formula	symmetry	case	functional	remark	result
Ca3TaNb14Ag2Sn4	Cmm2	(150) surface	ML-PBEsol	-	surface energy 1.6 J/m2
AlTe$_2$I	I2$_1$2$_1$2$_1$	at T = 300 K	ML-r2SCAN+rVV10	-	isotopically pure lattice thermal conductivity 1.0 W/(m K)
β-Ga2O3/β-Al1.5Ga0.5O3 on β-Al1.5Ga0.5O3(010)	-	-	an ML model of a dielectric-dependent hybrid + spin-orbit coupling	this method failed a lab check	electron barrier from the first layer into the second 1.6 eV
LaPrY$_2$W$_4$N$_{12}$	P2$_1$/c	-	ML-r²SCAN	-	formation energy -1.2 eV/atom